Machine-learned estimates follow: all values approximate what the named method would give, and none is a calculation or measurement. Some random noise has been added.

The short answer is that the estimated r²SCAN relaxed interfacial work of separation for the Mo (110)/AlPO<sub>4</sub> (10-12) interface after the addition of manganese at 5.9 atoms per nm² (remark: not checked against measurements) is 1.2 J m⁻².
Our estimated r²SCAN estimate of the dopant segregation energy (positive if the dopant prefers the semiconductor interior to every interface site) for magnesium on a host lattice site in the interfacial region of NbS/Si (001) (remark: an idealized interface) is about -4.2 eV.
With estimated r²SCAN+rVV10, the interfacial work of separation for Mo (110) bonded to B-terminated TiB<sub>2</sub> (0001) with 1.1e15 atoms/cm² of chlorine in between (remark: this method has passed no lab check, and failed one on pairs that react) is 0.8 J m⁻².
For nitrogen occupying one Si site at the Er/Si (110) interface (remark: an idealized interface), the segregation energy (best interface site versus semiconductor bulk, negative values favour pile-up) expected from estimated r²SCAN is -3.5 eV.
The predicted pair binding energy (positive means attraction) for neutral pair from neutral constituents for a sodium interstitial defect paired with magnesium at the germanium position in zinc-blende Si₀.₅Ge₀.₅ (ordered alloy phase), using estimated HSE, is 1.8 eV.
Our estimated r²SCAN+rVV10 estimate of the work of separation after relaxation for an overlayer of Pb (001) on Si-terminated Mo<sub>3</sub>Si (110) with 1.62 ML of chlorine at the buried interface (remark: this method has passed no lab check, and failed one on pairs that react) is 1.5 J m⁻².
Within the estimated r²SCAN approximation, the segregation energy (dopant energy at the best interface site minus that inside the semiconductor) for one indium atom in place of a host Si atom at the boundary between Si (111) and a film of V<sub>3</sub>B<sub>2</sub> (remark: an idealized interface) takes the value -1.4 eV.
